crystal, theory, remark, result
"junction between indium arsenide and In0.375Al0.625As0.5625Sb0.4375, coherently strained to (001)-oriented InAs", ML-HSE06 with spin–orbit coupling, this method failed a lab check, valence-band edge of InAs above that of In0.375Al0.625As0.5625Sb0.4375 -0.09 eV
"junction between InP0.1875As0.8125 and Cd0.3125Mg0.6875Se0.625Te0.375, coherently strained to (001)-oriented Zn0.575Cd0.425Se", ML-HSE06 with spin–orbit coupling, this method failed a lab check, valence-band edge of InAs0.8125P0.1875 above that of Cd0.3125Mg0.6875Se0.625Te0.375 0.70 eV
"junction between AlP0.5As0.5 and Ga0.125Al0.875P, coherently strained to (001)-oriented AlAs0.6875P0.3125", ML-HSE06 with spin–orbit coupling, this method failed a lab check, valence-band edge of AlAs0.5P0.5 above that of Al0.875Ga0.125P 0.11 eV
"junction between In0.625Al0.25Ga0.125As and Ga0.125Al0.875As, coherently strained to (110)-oriented Ge", ML-HSE06 with spin–orbit coupling, this method failed a lab check, valence-band edge of In0.625Al0.25Ga0.125As above that of Al0.875Ga0.125As 0.62 eV
"junction between In0.3125Al0.4375Ga0.25As0.8125Sb0.1875 and Ga0.6875In0.3125Sb, coherently strained to (001)-oriented GaAs", ML-HSE06 with spin–orbit coupling, this method failed a lab check, valence-band edge of In0.3125Al0.4375Ga0.25As0.8125Sb0.1875 above that of In0.3125Ga0.6875Sb -1.06 eV
"junction between Cd0.4375Zn0.5625Se and aluminum arsenide, coherently strained to (110)-oriented InP", ML-HSE06 with spin–orbit coupling, this method failed a lab check, valence-band edge of Zn0.5625Cd0.4375Se above that of AlAs -0.61 eV
In0.625Ga0.375As0.4375P0.5625/InAs0.375P0.625 on InP(001), ML-HSE06 with spin–orbit coupling, this method failed a lab check, valence-band edge of In0.625Ga0.375As0.4375P0.5625 above that of InAs0.375P0.625 0.02 eV
"junction between Sn0.09375Ge0.90625 and Sn0.03125Ge0.96875, coherently strained to (110)-oriented GaAs", ML-HSE06 with spin–orbit coupling, this method failed a lab check, valence-band edge of Ge0.90625Sn0.09375 above that of Ge0.96875Sn0.03125 0.13 eV